Formula	Space group	Functional	Shear elastic modulus [GPa]
BaGe₃Se₄	Pm	ML-r2SCAN+rVV10	20.7
HgZn₂SeTe₂	Imm2	ML-r2SCAN+rVV10	21.1
TmTiO₃Cl	C2/m	ML-r2SCAN meta-GGA	46.1
calcium magnesium palladium fluoride (CaMg₆Pd₃F₂₀)	Cmce	ML-r2SCAN meta-GGA	40.4
bismuth platinum oxide (Bi₃Pt₃O₁₁)	Pn3̄	ML-r2SCAN meta-GGA	68
nickel copper silicide (Ni₃CuSi₈)	Pm3̄m	ML-r2SCAN meta-GGA	70
Sr3Pd4Bi2	P3m1	ML-r2SCAN+rVV10	21.2
intermetallic Sr₆MgIrAg₄	Amm2	ML-r2SCAN meta-GGA	14.5
thallium dysprosium indium selenide (TlDy₄In₃Se₈)	P3₂21	ML-r2SCAN+rVV10	24.4
sodium chromium molybdenum oxide (NaCrMo₂O₈)	C2/c	ML-r2SCAN+U	29.2
lithium lutetium silver selenide (LiLu₂AgSe₄)	R3̄m	ML-r2SCAN meta-GGA	23.9
intermetallic Pt₂MgSn₂	P6₃/mmc	ML-r2SCAN meta-GGA	41.9
Sr₆Sn₂Ge₂Te₉S	C2/c	ML-r2SCAN+rVV10	21.1
intermetallic In₉Ta₃Al₄	Pm3̄m	ML-r2SCAN meta-GGA	35.4
Hf16SeS7	C2/m	ML-r2SCAN meta-GGA	66
indium oxide bromide	Cc	ML-r2SCAN meta-GGA	15.2
BaZrSb2Te2S7	R3	ML-r2SCAN+rVV10	13.5
intermetallic SrAu₃In₄	P4/mmm	ML-r2SCAN+rVV10	20.4
magnesium nickel copper phosphide (Mg₂Ni₃CuP₄)	P4̄m2	ML-r2SCAN meta-GGA	41.0
aluminum bismuth telluride (Al₈BiTe₇)	F4̄3m	ML-r2SCAN+rVV10	15.7
cesium aluminum phosphide (CsAlP₂)	Cmme	ML-r2SCAN meta-GGA	17.0
yttrium hafnium nitride (Y₂HfN₃)	C2/m	ML-DFT (PBEsol)	152
Ag₆GeS₄(WS₄)	I4₁/amd	ML-r2SCAN meta-GGA	13.6
intermetallic SnNiCu₂In	Imm2	ML-r2SCAN meta-GGA	45.0
intermetallic LaAg₆In₂	P4/mmm	ML-r2SCAN meta-GGA	21.0
intermetallic Zn₄PdPt₃	Pm	ML-r2SCAN meta-GGA	57
zinc nitride (Zn₁₂N)	P3̄m1	ML-DFT (PBEsol)	41.7
SbRhAs	I4₁md	ML-r2SCAN meta-GGA	66
calcium magnesium telluride (CaMgTe₂)	P4̄2₁m	ML-r2SCAN meta-GGA	20.1
PbV2F12	P3	ML-r2SCAN+U+rVV10	11.0
Ce₆RhSe₃S₂	C2/m	ML-r2SCAN+rVV10	36.8
cadmium beryllium oxide (Cd₃BeO₄)	P4̄3n	ML-r2SCAN meta-GGA	28.9